Predictions of a model fitted to DFT for known or invented materials.

| formula | symmetry | theory | result |
|---|---|---|---|
| SnCu₄MgS₄ | Fm3̄, No. 202 | ML-r2SCAN | high-frequency dielectric constant 10.9 |
| PaSbO₅ | C2/c, No. 15 | ML-HSE06 | high-frequency dielectric constant 3.99 |
| Sc₂Y₄O₉ | C2/m, No. 12 | ML-r2SCAN | electronic contribution to the dielectric constant from r2SCAN 4.05 |
| BeSr₄Si₂N₂₂ | Amm2, No. 38 | ML-r2SCAN | electronic contribution to the dielectric constant from r2SCAN 3.25 |
| Al₂₃PbO₃₄ | Amm2, No. 38 | ML-HSE06 | high-frequency dielectric constant 3.21 |
| In₄PaHfCl₁₂ | P4̄, No. 81 | ML-HSE06 | high-frequency dielectric constant 3.70 |
| ordered AlGeSnAs₀.₂P₀.₈ | Pmn2₁, No. 31 | ML-r2SCAN | high-frequency dielectric constant 12.0 |
| Sr₂RhO₃ | R3̄m, No. 166 | ML-HSE06 | high-frequency dielectric constant 5.39 |
| CoCaF₅ | P2₁2₁2₁, No. 19 | ML-HSE06 | high-frequency dielectric constant 2.31 |
| Al₂TeS₄ | I4/m, No. 87 | ML-r2SCAN and r2SCAN+rVV10 | high-frequency dielectric constant 6.51 |
| strontium metaantimonate (SrSb₂O₆) | P6₃/mcm, No. 193 | ML-HSE06 | high-frequency dielectric constant 3.11 |
| Ag₂Ba₃S₄ | C2/m, No. 12 | ML-r2SCAN and r2SCAN+rVV10 | high-frequency dielectric constant 5.62 |